Output of a DFT surrogate for materials that may not exist (not calculations)

Within ML-r2SCAN, quasi-harmonic to first order, ZrO (P-62m) is found to have an average linear CTE at room temperature (r2SCAN) of 6.6 ppm/°C. Within ML-r2SCAN, quasi-harmonic to first order, CuNiV4O12 (C2) is found to have an average linear CTE at room temperature (r2SCAN) of 4.0 ppm/°C. CdB4Sb4S (R3m) was studied in ML-r2SCAN, quasi-harmonic to first order, where its average linear CTE at room temperature (r2SCAN) equals 5.8 ppm/°C. Within ML-r2SCAN, quasi-harmonic to first order, Ta5Zn (P4/mmm) is found to have an average linear CTE at room temperature (r2SCAN) of 7.0 ppm/°C. SrSi (Cmcm) was studied in ML-r2SCAN, quasi-harmonic to first order, where its average linear CTE at room temperature (r2SCAN) equals 13.7 ppm/°C. Within ML-r²SCAN, Ta5VSeS9 (C2/m) is found to have a mean linear CTE at room temperature of 9.0 ppm/°C. MnRu2Si (P63/mmc) was studied in ML-r2SCAN, quasi-harmonic to first order, where its average linear CTE at room temperature (r2SCAN) equals 9.0 ppm/°C. Within ML-r²SCAN, perovskite HoMnO3 is found to have a mean linear CTE at room temperature of 8.4 ppm/°C. Within ML-r2SCAN, quasi-harmonic to first order, Si3O3N2 (Cmc21) is found to have an average linear CTE at room temperature (r2SCAN) of 1.1 ppm/°C. Ce3Co3Ni8B4 (Pbam) was studied in ML-r2SCAN, quasi-harmonic to first order, where its average linear CTE at room temperature (r2SCAN) equals 10.9 ppm/°C. Ta2B (Pbcn) was studied in ML-r²SCAN, where its mean linear CTE at room temperature equals 5.0 ppm/°C. YZrB4 (Pmmm) was studied in ML-r2SCAN, quasi-harmonic to first order, where its average linear CTE at room temperature (r2SCAN) equals 5.9 ppm/°C. Within ML-r2SCAN, quasi-harmonic to first order, HfTi2Al6Cr6C6 (P-3m1) is found to have an average linear CTE at room temperature (r2SCAN) of 7.8 ppm/°C. Within ML-r2SCAN, quasi-harmonic to first order, Bi6O8F (R-3) is found to have an average linear CTE at room temperature (r2SCAN) of 14.3 ppm/°C. La3Si3Ni2Ge6Pt (I4mm) was studied in ML-r²SCAN, where its mean linear CTE at room temperature equals 12.3 ppm/°C. Ca2ZnS3 (Cc) was studied in ML-r2SCAN+rVV10, quasi-harmonic to first order, where its average linear CTE at room temperature (r2SCAN) equals 6.5 ppm/°C.